Estimates for ideal, clean interfaces

P63/mmc GaSe(0001) on Fm-3m BaS(100) by estimated r2SCAN+rVV10 => work of interfacial separation 0.3 J m⁻²
I4/mmm TiAl3(101) on C2/m In2Si2O7(110) by estimated r2SCAN+rVV10 (remark: this method failed a lab check: work of separation) => work of interfacial separation 2.6 J m⁻²